Estimates, from a fitted model

For the model, Zn0.74Fe0.18Ni0.08Al1.93V0.06O4 gets an ML-estimated elastic constant C11 of 310 GPa. Regarding CsAlSe2, its ML-estimated elastic constant C11 is 23.2 gigapascals.